Machine-learning estimates for known or invented materials (not calculations):

Within ML-DFT (r2SCAN), Sc₁₂GaCo₂Ge₄ (space group P4/mmm, no. 123) is found to have a predicted energy gap of 0.00 eV.
HfNb₄Sb₄ (space group I4/m, no. 87) was studied in ML-DFT (r2SCAN), where its predicted energy gap equals 0.00 eV.
Sc₂Au₄CoHg (space group R3̄m, no. 166) was studied in ML-DFT (r2SCAN), where its predicted energy gap equals 0.00 eV.
Within ML-DFT (r2SCAN), AgTa₃Te₆ (space group P6₃/mcm, no. 193) is found to have a predicted energy gap of 0.00 eV.
Within ML-r2SCAN+rVV10, Cs₂AgYI₆ (space group Fm3̄m, no. 225) is found to have a predicted energy gap of 3.06 eV.
Within ML-DFT (r2SCAN), CaCo₂Si (space group Cmcm, no. 63) is found to have a predicted energy gap of 0.00 eV.
Mg₂B (space group P3̄, no. 147) was studied in ML-DFT (r2SCAN), where its predicted energy gap equals 0.00 eV.
C₁₃H₁₃NbOSe (space group P1̄, no. 2) was studied in ML-r2SCAN+rVV10, where its predicted energy gap equals 2.13 eV.
Cs₃Y₃PuS₈ (space group R3̄m, no. 166) was studied in ML-r2SCAN+rVV10, where its predicted energy gap equals 0.87 eV.
Sc₂Ru₃Si (space group P6₃/mmc, no. 194) was studied in ML-DFT (r2SCAN), where its predicted energy gap equals 0.00 eV.
Within ML-DFT (r2SCAN), HgCa₂BeO₄ (space group I4̄2m, no. 121) is found to have a predicted energy gap of 1.56 eV.
Within ML-DFT (r2SCAN), Cu₉B₂Te₂S₉ (space group Cmcm, no. 63) is found to have a predicted energy gap of 0.00 eV.
AcV3GaWO9 (space group P-31c) was studied in ML-DFT (r2SCAN), where its predicted energy gap equals 0.69 eV.
Pd3P (space group Pm-3m) was studied in ML-DFT (PBEsol), where its predicted energy gap equals 0.00 eV.
Within ML-DFT (r2SCAN), Sr₃Pd₆Cd₂ (space group Im3̄m, no. 229) is found to have a predicted energy gap of 0.00 eV.
Pt₃Al₂Au₄ (space group Cm, no. 8) was studied in ML-r2SCAN+rVV10, where its predicted energy gap equals 0.00 eV.
Within ML-DFT (r2SCAN), Ta₂Ir₅As (space group Pmm2, no. 25) is found to have a predicted energy gap of 0.00 eV.
Within ML-r2SCAN+U, Zn2Ni3O8 (space group C2/m) is found to have a predicted energy gap of 1.07 eV.
V₂C (space group P3̄m1, no. 164) was studied in ML-r2SCAN+D4, where its predicted energy gap equals 0.00 eV.
Within ML-DFT (r2SCAN), Sc3PdMg3Sn2 (space group P-62m) is found to have a predicted energy gap of 0.00 eV.
Ag₂GaBS₄ (space group I4̄, no. 82) was studied in ML-r2SCAN+rVV10, where its predicted energy gap equals 2.16 eV.
YPdGa₆ (space group P4/mmm, no. 123) was studied in ML-DFT (r2SCAN), where its predicted energy gap equals 0.00 eV.
Within ML-DFT (PBEsol), Sc₃GaO₆ (space group Ia3̄, no. 206) is found to have a predicted energy gap of 2.52 eV.
Ba2Mg5Pb3 (space group R-3) was studied in ML-DFT (r2SCAN), where its predicted energy gap equals 0.00 eV.
La3Mg7Ag2 (space group R-3m) was studied in ML-DFT (r2SCAN), where its predicted energy gap equals 0.00 eV.
Within ML-DFT (r2SCAN), Ba₄Zr₇Ga₇Sn₂ (space group P3m1, no. 156) is found to have a predicted energy gap of 0.00 eV.
Within ML-r2SCAN+rVV10, TlSnGe₃Se₂S₅ (space group P2/c, no. 13) is found to have a predicted energy gap of 0.14 eV.
Within ML-r2SCAN+rVV10, Ba₃Sr₃Se₂S₂O₁₈ (space group Aea2, no. 41) is found to have a predicted energy gap of 4.52 eV.
CsCo4Se3 (space group P4/mmm) was studied in ML-DFT (PBEsol), where its predicted energy gap equals 0.00 eV.
Within ML-r2SCAN+rVV10, La₆Sn₄Sb₂AsSe₇ (space group P6̄m2, no. 187) is found to have a predicted energy gap of 0.00 eV.
VMo₂Pd₈ (space group C2/m, no. 12) was studied in ML-DFT (r2SCAN), where its predicted energy gap equals 0.00 eV.
CrPt₂ (space group I4/mmm, no. 139) was studied in ML-DFT (r2SCAN), where its predicted energy gap equals 0.00 eV.